Machine-learning estimates for materials that may not exist:

According to ML-r2SCAN, the (10-10) surface of Cd2In3Sn3O12 (#146) has a surface energy of 0.9 J/m².

At the ML-r2SCAN+rVV10 with HSE06 band edges level, rutile-type IrO2(110)/monoclinic YNbO4(010) (remark: this method failed a lab check) shows an electron barrier of 2.4 eV.

According to ML-r2SCAN+rVV10, MgSiSe3 (P21/c) has a predicted band gap of 2.6 eV.

At the ML-r2SCAN level, the (100) surface of Pd5As3 (#15) shows a work function of 4.9 eV.

According to ML-PBEsol, PtB (#62) has a resistivity at 300 K of 17 μΩ cm.

According to ML-r2SCAN+rVV10, Cr2TaTe6 (#12) has an energy of formation of -0.4 eV per atom.

According to ML-r2SCAN, Sc3Co5B2 (#127) has a shear modulus of 98 GPa.

According to ML-HSE06, substitutional Mn on the Zn site (Mn_Zn) in Ca2ZnMoO6 (#87) (remark: further charges may be stable) has a transition level above valence band (+1/0) of 3.0 eV.

At the ML-RPBE level, the (110) surface of YMgPt4 (#216) shows an adsorption energy of H by RPBE of -0.5 eV.

At the ML-r2SCAN+rVV10 level, the (001) surface of Mo5O14Br2 (#4) shows an ionization potential of 7.7 eV.

At the ML-r2SCAN level, Ta6Nb2AgAu2 (P21/m) shows a plasma frequency of 3.4 eV.

According to ML-r2SCAN+rVV10, amorphous 40.6Ta2O5·30.2Al2O3·17.9K2O·11.3SrO (remark: a learned potential made the glass) has a formation energy of -3.1 eV/atom.